Estimates, from a fitted model

# ML-estimated atomic volume [Å³]; ML-estimated volume modulus [GPa]; ML-estimated Debye temperature θ_D [kelvins]; ML-estimated formation enthalpy [eV/atom]; ML-estimated modulus of elasticity [GPa]
GaAg$_5$C: 16.0, 93, 202, 0.32, 78
GdHSFe0.1O4.9: 11.3, 72, 387, -2.28, 84
PbSnGa$_2$Se$_6$: 27, 30.9, 181, -0.59, 41.2
C$_7$H$_4$N$_3$OK: 11.4, 14.2, 285, -0.11, 19.7
NdFe3.68Ru0.32P12: 14.0, 155, 651, -0.59, 283
Fe3O7Yb1.88Sc0.12: 11.8, 152, 464, -2.53, 170
SnOs2C10Br2O10: 19.2, 13.5, 195, -0.67, 20.8
GeO$_3$Zn: 10.1, 195, 491, -1.94, 176
ZnH$_5$N$_2$Cl: 11.0, 21.8, 318, -0.54, 30.7
SiH$_4$C$_9$IBr$_3$ (P$\bar{1}$, #2): 17.7, 9.1, 172, -0.02, 11.9
Ga$_2$CaH$_8$: 12.8, 16.4, 320, -0.13, 27.9
BaSm3AgS6: 24, 63, 259, -2.05, 80
AgNa$_2$Ge (C222$_1$, #20): 23, 28.5, 223, -0.17, 36.2
Zn$_3$LuBa$_2$O$_7$: 14.6, 110, 352, -2.63, 133
Br5Nd2Rb (P21/c): 34, 19.4, 148, -2.10, 24.8
Er0.99Dy0.01Sb: 29, 66, 234, -1.17, 97